platinum tantalum sulfide PtTa<sub>3</sub>S<sub>6</sub> [P6<sub>3</sub>/mcm]
functional: ML-DFT-r2SCAN
electrical resistivity times electron mean free path (ρ·λ) for transport along the best axis: 25.9 ×10⁻¹⁶ Ω m²

BaMg<sub>3</sub>Ga<sub>2</sub> intermetallic [C2/m]
functional: ML-DFT-r2SCAN
electrical resistivity times electron mean free path (ρ·λ) for transport along the best axis: 17.0 ×10⁻¹⁶ Ω m²

Sc<sub>5</sub>MgZn<sub>4</sub> intermetallic [P4/mmm]
functional: ML-DFT-r2SCAN
electrical resistivity times electron mean free path (ρ·λ) for transport along the best axis: 13.6 ×10⁻¹⁶ Ω m²

La<sub>8</sub>P<sub>3</sub>Te<sub>3</sub>Ge [R-3m]
functional: ML-r2SCAN+rVV10
electrical resistivity times electron mean free path (ρ·λ) for transport along the best axis: 30.6 ×10⁻¹⁶ Ω m²

La<sub>2</sub>Sc<sub>2</sub>Ge<sub>2</sub>C [C2/m]
functional: ML-DFT-r2SCAN
electrical resistivity times electron mean free path (ρ·λ) for transport along the best axis: 176 ×10⁻¹⁶ Ω m²

TiCoPt<sub>2</sub> intermetallic [P4/mmm]
functional: ML-DFT-r2SCAN
electrical resistivity times electron mean free path (ρ·λ) for transport along the best axis: 24.2 ×10⁻¹⁶ Ω m²

Sc<sub>3</sub>N<sub>2</sub>S [P-3m1]
functional: ML-DFT-r2SCAN
electrical resistivity times electron mean free path (ρ·λ) for transport along the best axis: 15.4 ×10⁻¹⁶ Ω m²

Ti<sub>5</sub>PtZn<sub>2</sub> intermetallic [P-4m2]
functional: ML-DFT-r2SCAN
electrical resistivity times electron mean free path (ρ·λ) for transport along the best axis: 16.0 ×10⁻¹⁶ Ω m²

indium copper silicide InCu<sub>6</sub>Si<sub>2</sub> [P4/mmm]
functional: ML-DFT-r2SCAN
electrical resistivity times electron mean free path (ρ·λ) for transport along the best axis: 10.7 ×10⁻¹⁶ Ω m²

platinum bismuth germanide Pt<sub>2</sub>BiGe [Pmmn]
functional: ML-DFT-r2SCAN
electrical resistivity times electron mean free path (ρ·λ) for transport along the best axis: 10.9 ×10⁻¹⁶ Ω m²

LaTi<sub>2</sub>Pt<sub>9</sub> intermetallic [P4/mmm]
functional: ML-DFT-r2SCAN
electrical resistivity times electron mean free path (ρ·λ) for transport along the best axis: 25.1 ×10⁻¹⁶ Ω m²

Ba2Y6Mg2Al3Ga [R3m]
functional: ML-DFT-r2SCAN
electrical resistivity times electron mean free path (ρ·λ) for transport along the best axis: 35.4 ×10⁻¹⁶ Ω m²